These calculated values have been blurred a little, so none is exact

Crystal & Space group & Case & Theory & Result \\
\hline
alpha-Al2O3 & R-3c & Mg on Al's site next to Ti on Al's site & approximate HSE06 hybrid DFT & complex binding energy for (Mg$_{\mathrm{Al}}$-Ti$_{\mathrm{Al}}$)$^{-2}$ formed from Mg$_{\mathrm{Al}}^{-1}$ + Ti$_{\mathrm{Al}}^{-1}$ (positive = bound) -0.17 eV \\
monoclinic hafnium(IV) oxide & P2$_{1}$/c & zirconium on the hafnium site adjacent to an interstitial copper atom & approximate HSE06 hybrid DFT & complex binding energy for (Zr$_{\mathrm{Hf}}$-Cu$_{\mathrm{i}}$)$^{+2}$ formed from Zr$_{\mathrm{Hf}}^{0}$ + Cu$_{\mathrm{i}}^{+2}$ (positive = bound) 0.21 eV \\